Machine-learning estimates for real and hypothetical materials (not calculations):

| formula | space group | system | method | remark | result |
|---|---|---|---|---|---|
| amorphous C34H26B33Zr7 at 2.093 g/cm³ | - | - | ML-r2SCAN+rVV10 | a learned potential made the glass | modulus of elasticity 182 GPa |
| amorphous Si0.6Sr0.25Y0.15O1.552N0.082 | - | - | ML-r2SCAN meta-GGA | a learned potential made the glass | ΔE_form -3.07 eV/atom |
| Cs3Al2Cd2CoBiO9 | I-4, No. 82 | - | ML-HSE06 hybrid DFT | - | predicted band-gap energy 2.41 eV |
| stannite-type Cu2CdGeTe4 | - | Cu-on-Ge antisite, in the growth that favours it most | ML-r2SCAN+rVV10 with HSE06 band edges | further charges may be stable | defect formation energy at mid-gap 1.07 eV |
| PdGe/AlN(000-1) Schottky junction | - | - | ML-r2SCAN meta-GGA | - | γ_int 2.03 J/m^2 |
| Au3GeSb2 | I4/mmm | - | ML-r2SCAN meta-GGA | - | Drude plasma frequency 8.44 eV |
| V3Rh/GaN(10-10) Schottky junction | - | - | ML-r2SCAN meta-GGA | - | γ_int 1.69 J/m^2 |
| Sr6Ho2Ga4O15 | C2 | Zn on Ho's site | ML-DD-RSH-CAM | further charges may be stable; 4f levels left out | acceptor ionization energy (0/-) 2.26 eV |
| bilayer Nb3Te2 | - | - | ML-r2SCAN+rVV10 | this method failed a lab check | work of adhesion 0.446 J/m^2 |
| Cd2GeSiAs4 | I-4, No. 82 | Sb at the Ge position | ML-HSE06 hybrid DFT | further charges may be stable | (+/0) thermodynamic transition level above the valence band edge 1.01 eV |
| MoSi2N4 monolayer on a CoSi2(111) electrode | - | - | ML-r2SCAN+rVV10 | - | unrelaxed work of separation W_sep 0.34 J/m^2 |
| Sr3Si12Ag4Pt9 | R3, No. 146 | - | ML-r2SCAN meta-GGA | - | predicted band-gap energy 0.00 eV |
| Zr2Ni3Ga | P4mm, No. 99 | - | ML-r2SCAN meta-GGA | - | electrical resistivity at 300 K 40.2 uOhm cm |
| film of cubic CuBr(110) on tetragonal SrWO4(001), fit 2 | - | - | ML-r2SCAN+rVV10 | this method failed a lab check | interfacial work of separation 0.36 J/m^2 |
| Hf6Ta4Nb4Ga3C11 | C2/c, No. 15 | - | ML-r2SCAN meta-GGA | - | predicted band-gap energy 0.00 eV |
| Te2Ru2PtPbO12 | P1, No. 1 | - | ML-r2SCAN meta-GGA | - | effective hole mass 3.18 mₑ |
| Sr4ZrTiPb2O12 | Fm-3m | neutral O vacancy, O-rich | ML-r2SCAN meta-GGA | - | formation enthalpy 2.41 eV |
| YIn6Fe3Se6S9 | P-1 | - | ML-r2SCAN+rVV10 | - | effective hole mass 3.4 mₑ |
| La3Ga3AgPd7 (10-1) | Cm, No. 8 | - | ML-r2SCAN meta-GGA | - | workfunction 3.45 eV |
| LiHg2Sb2I3 | Fm-3m | - | ML-HSE06 with spin-orbit coupling where it matters, averaged at 300 K | - | average effective mass of holes with the HSE06 hybrid functional 0.45 mₑ |
| CrSi3MoSe4S6 | P-3m1, No. 164 | - | ML-r2SCAN+rVV10 | without LO-TO splitting | highest Γ-point phonon frequency 612 cm-1 |
| TaCoRuAl | F-43m | - | ML-r2SCAN meta-GGA | - | formation energy per atom -0.59 eV/atom |
| PrTeCl | P4/nmm | (001) surface, from the bulk band edges | ML-r2SCAN+rVV10 | 4f levels left out | E_vac − E_VBM 5.88 eV |
| amorphous Si0.8Ta0.2O2.1 on monolayer WSe2 | - | - | ML-r2SCAN with hybrid band edges | a learned potential made the glass; this method failed a lab check | Ec(Si0.8Ta0.2O2.1) - Ec(WSe2) 1.34 eV |
| WRh3 on AlP(001) | - | - | ML-r2SCAN meta-GGA | - | γ_int 0.56 J/m^2 |
| amorphous Ge44Ta28Al28 oxide | - | - | ML-r2SCAN+rVV10 | a learned potential made the glass | modulus of elasticity 76 GPa |
| film of cubic ScPd3(100) on hexagonal AlN(10-10) | - | - | ML-r2SCAN+rVV10 | this method failed a lab check | interfacial work of separation 2.61 J/m^2 |
| amorphous Y72Ta21Mo7 oxide | - | - | ML-r2SCAN meta-GGA | a learned potential made the glass | static k value 19.7 |
| Rb4NaCe3S8 | R-3m, No. 166 | - | ML-HSE06 hybrid DFT | - | predicted band-gap energy 0.00 eV |
| Tb2Pt3Al (0001) | R-3m, No. 166 | - | an ML model of the study of adsorption in HSE06 (starting from r2SCAN's structures) | - | adsorption energy E_ads of CO calculated with the HSE06 hybrid functional -1.68 eV |
| Cr(110) on Sr-terminated SrZrO3(101) (orthorhombic perovskite type) | - | - | ML-r2SCAN+rVV10 with HSE06 band edges | - | n-SBH 1.24 eV |
| SrMgSb3 | P1, No. 1 | - | ML-r2SCAN meta-GGA | - | formation energy per atom -0.59 eV/atom |